ML estimates for possibly hypothetical materials.

compound & functional & remark & Young's modulus [GPa] \\
\hline
amorphous Co78Al12Ta6B4 & ML-r²SCAN & a learned potential made the glass; the modulus is about 15% above a fully relaxed glass's & 158 \\
amorphous Ti74Pb19Mo7 oxide & ML-r²SCAN+rVV10 & a learned potential made the glass & 85 \\
amorphous Te83Se17 & ML-r²SCAN+rVV10 & a learned potential made the glass & 18.4 \\
amorphous (TiO2)0.831(Al2O3)0.093(SiO2)0.077 & ML-r²SCAN+rVV10 & a learned potential made the glass & 124 \\
amorphous Zr69Na16P15 oxide & ML-r²SCAN+rVV10 & a learned potential made the glass & 100 \\
amorphous B42Ta33Si20Zr5 oxide & ML-r²SCAN+rVV10 & a learned potential made the glass & 60 \\
amorphous (TiO2)0.594(Al2O3)0.212(SiO2)0.194 & ML-r²SCAN+rVV10 & a learned potential made the glass & 119 \\
melt-quenched amorphous silicon aluminum oxynitride (Al/(Si+Al) = 0.13, N/(N+O) = 0.5) & ML-r²SCAN+rVV10 & a learned potential made the glass & 169 \\
amorphous Si15Sb55Te30 & ML-r²SCAN+rVV10 & a learned potential made the glass & 27.5 \\
amorphous B81K19 oxide & ML-r²SCAN+rVV10 & a learned potential made the glass & 30.7 \\
amorphous Si61H24C15 at 2.321 g/cm³ & ML-r²SCAN+rVV10 & a learned potential made the glass & 114 \\
amorphous Al42Sc30Si28 oxide & ML-r²SCAN+rVV10 & a learned potential made the glass & 112 \\
amorphous Ge56Si17Te10Se17 & ML-r²SCAN+rVV10 & a learned potential made the glass & 58 \\
amorphous Al54Si41Ba5 oxynitride with 19% N & ML-r²SCAN+rVV10 & a learned potential made the glass & 125 \\
amorphous (Ga2O3)0.379(ZnO)0.455(SnO2)0.166 & ML-r²SCAN+rVV10 & a learned potential made the glass & 110 \\
amorphous Si0.9B0.1O1.037N0.609 & ML-r²SCAN+rVV10 & a learned potential made the glass & 121 \\
amorphous Cu85Mg6Zr9 & ML-r²SCAN & a learned potential made the glass; the modulus is about 15% above a fully relaxed glass's & 89 \\
amorphous Na0.37Ca0.23Y0.21Al0.19O0.764N0.168 & ML-r²SCAN+rVV10 & a learned potential made the glass & 73 \\
amorphous (HfO2)0.98(La2O3)0.02 & ML-r²SCAN+rVV10 & a learned potential made the glass & 147 \\
amorphous In8Ge9Se31Te52 & ML-r²SCAN+rVV10 & a learned potential made the glass & 19.5 \\
amorphous (TeO2)0.87(SrO)0.13 & ML-r²SCAN+rVV10 & a learned potential made the glass & 42.1 \\
amorphous La35Ni34Y24Si7 oxide & ML-r²SCAN+rVV10 & a learned potential made the glass & 89 \\
amorphous (B2O3)0.59(In2O3)0.41 & ML-r²SCAN+rVV10 & a learned potential made the glass & 78 \\
amorphous (Y2O3)0.399(HfO2)0.49(ZrO2)0.112 & ML-r²SCAN+rVV10 & a learned potential made the glass & 127 \\